| Formula | Space group | Theory | net magnetic moment μ [μ_B/atom] |
|---|---|---|---|
| LiFe3Ni4In14 | C2/m | ML-r2SCAN | 0.001 |
| Mg4Te2OS | I-42m | ML-r2SCAN+rVV10 | 0.000 |